formula  symmetry  system  method  specific surface energy [J/m2]
barium plumbate (BaPbO3)  Imma  (0 1 0) facet  ML-r2SCAN  0.92
(1 0 0) Hg2BeTe3 surface  Imm2  -  ML-r2SCAN  0.19
(1 0 -3) Sr2AuGaN surface  P21/m  -  ML-r2SCAN  0.62
(11-20) Y3Th4In3SnPd surface  R3m  -  ML-r2SCAN  1.21
(0 0 1) NaAuF6·H2O surface  Imma  -  ML-r2SCAN+rVV10  0.27
ZnLuO(BO3)  Pnma  (1 1 0) facet  ML-r2SCAN+rVV10  1.11
(0 1 0) Sr23BeHf4O32 surface  Cm  -  ML-r2SCAN  0.85
(0 0 1) Rb3Pb7Zr3S15 surface  Cm  -  ML-r2SCAN  0.21